# Machine-learning estimates for materials that may not exist (not simulated directly)

When melt-quenched amorphous Zr0.77La0.17P0.06O1.945 is calculated with ML-r2SCAN+rVV10 (remark: a learned potential made the glass), the density ρ is 5.5 g/cm3.
When the (130) surface of BaMgO2 [Cmcm] is calculated with ML-DFT (r2SCAN), the ionization energy is 3.5 eV.